Crystal & Space group & Functional & Electron band mass [m_e] \\
\hline
Ra3La2PuN6 & C2/m & ML-DFT-r2SCAN & 1.93 \\
C12H7CoNO3S3 & Cm & ML-r2SCAN+rVV10 & 9.8 \\
Mg$_{2}$Na$_{2}$O$_{3}$ & P2$_{1}$/c & ML-DFT-r2SCAN & 0.40 \\
NpPb$_{3}$Na$_{2}$Se$_{6}$ & C2/m & ML-r2SCAN+rVV10 & 10.6 \\